Surrogate-model predictions

Crystal & Method & Remark & Ideal work of separation [J/m2] \\
\hline
trigonal Ti$_{3}$O(0001) covered by hexagonal ZrNi$_{3}$(0001) & ML-estimated r²SCAN+rVV10 & - & 4.56 \\
trigonal Ni$_{2}$In$_{3}$(01$\bar{1}$1) covered by antifluorite Ir$_{2}$P(110) & ML-estimated r²SCAN+rVV10 & - & 2.65 \\
cubic VH$_{2}$(110) covered by tetragonal Nb$_{3}$Si$_{2}$(110) & ML-estimated r²SCAN+rVV10 & - & 3.28 \\
orthorhombic Ag$_{2}$SO$_{4}$(001) covered by cubic SrS(100) & ML-estimated r²SCAN+rVV10 & - & 0.77 \\
Sn(100)/MgTiO$_{3}$(0001) (ilmenite type) & ML-estimated r²SCAN+rVV10 & this method failed a lab check: a work of adhesion's change between two substrates & 0.56 \\
tetragonal Hf$_{2}$Si(001) covered by tetragonal TiSb$_{2}$(110) & ML-estimated r²SCAN+rVV10 & - & 2.94 \\
trigonal Er$_{2}$O$_{2}$Se(0001) covered by orthorhombic HfSi(001) & ML-estimated r²SCAN+rVV10 & this method failed a lab check: work of separation & 1.89 \\
monoclinic ZnSiO$_{3}$(010) covered by fcc Au(110) & ML-estimated r²SCAN+rVV10 & this method failed a lab check: work of separation & 0.77 \\
Ir(111)/MoSi$_{2}$(001) (molybdenum disilicide type) & ML-estimated r²SCAN+rVV10 & this method has passed no lab check, and failed one on pairs that react & 4.83 \\
tetragonal ZnSnP$_{2}$(110) covered by fcc Al(110) & ML-estimated r²SCAN+rVV10 & this method failed a lab check: work of separation & 1.36 \\
γ-Sr$_{2}$GeSe$_{4}$(100) covered by cubic GaSb(110) & ML-estimated r²SCAN+rVV10 & - & 0.44 \\
CuPd(110)/CaO(110) (rock salt type) & ML-estimated r²SCAN+rVV10 & this method failed a lab check: a work of adhesion's change between two substrates & 1.67 \\
cubic PbTiO$_{3}$(100) covered by tetragonal SrMoO$_{4}$(001) & ML-estimated r²SCAN+rVV10 & - & 1.3 \\
cubic BeSe(110) covered by cubic TbHg(111) & ML-estimated r²SCAN+rVV10 & this method failed a lab check: work of separation & 1.19 \\
Cmcm ZrGe2(021) on Fm-3m Co2MnSi(110) & ML-estimated r²SCAN+rVV10 & - & 2.76 \\
Fe(110)/PtSi(111) (MnP type) & ML-estimated r²SCAN+rVV10 & this method has passed no lab check, and failed one on pairs that react & 3.5 \\
trigonal MgBr$_{2}$(0001) covered by hexagonal Nb$_{2}$AlC(0001) & ML-estimated r²SCAN+rVV10 & this method failed a lab check: work of separation & 0.32 \\
orthorhombic YCuS$_{2}$(001) covered by hexagonal MoC(10$\bar{1}$0) & ML-estimated r²SCAN+rVV10 & this method failed a lab check: work of separation & 0.92 \\
I4/mmm MoSi2(101) on Im-3m Cr(100) & ML-estimated r²SCAN+rVV10 & - & 3.63 \\
cubic KHgF$_{3}$(110) covered by tetragonal NbP(101) & ML-estimated r²SCAN+rVV10 & this method failed a lab check: work of separation & 2.46 \\
rhombohedral Al$_{2}$O$_{3}$(0001) covered by 1T-PdTe$_{2}$(0001) & ML-estimated r²SCAN+rVV10 & this method failed a lab check: work of separation & 0.48 \\
B$_{27}$-TiB(101) covered by hexagonal NbN(10$\bar{1}$1) & ML-estimated r²SCAN+rVV10 & - & 5.71 \\
hexagonal GaS(0001) covered by tetragonal GeO$_{2}$(100) & ML-estimated r²SCAN+rVV10 & - & 0.21 \\
CuZn(110)/Ti-terminated TiB$_{2}$(0001) (aluminium diboride type) & ML-estimated r²SCAN+rVV10 & this method has passed no lab check, and failed one on pairs that react & 4.1 \\
Al(111)/TaN-terminated TaN(0001) (ε-TaN structure) & ML-estimated r²SCAN+rVV10 & this method has passed no lab check, and failed one on pairs that react & 2.25 \\
Fd-3m MgCu2(100) on Im-3m Cr(110) & ML-estimated r²SCAN+rVV10 & - & 3.23 \\
cubic ZnSe$_{2}$(110) covered by hexagonal HfB$_{2}$(10$\bar{1}$1) & ML-estimated r²SCAN+rVV10 & this method failed a lab check: work of separation & 2.11 \\
ilmenite-type CaSnO$_{3}$(0001) covered by palmierite-type Ba$_{3}$P$_{2}$O$_{8}$(0001) & ML-estimated r²SCAN+rVV10 & - & 1.58 \\
monoclinic NdS$_{2}$(100) covered by fcc Rh(100) & ML-estimated r²SCAN+rVV10 & this method failed a lab check: work of separation & 2.4 \\
layered LiNbO$_{2}$(0001) covered by cubic ZnGa$_{2}$O$_{4}$(111) & ML-estimated r²SCAN+rVV10 & - & 2.91 \\
zircon-type HfSiO$_{4}$(100) covered by orthorhombic SrGa$_{2}$Te$_{4}$(010) & ML-estimated r²SCAN+rVV10 & - & 0.66 \\
cubic Ge(100) covered by tetragonal Ta$_{3}$B$_{2}$(100) & ML-estimated r²SCAN+rVV10 & this method failed a lab check: work of separation & 2.97 \\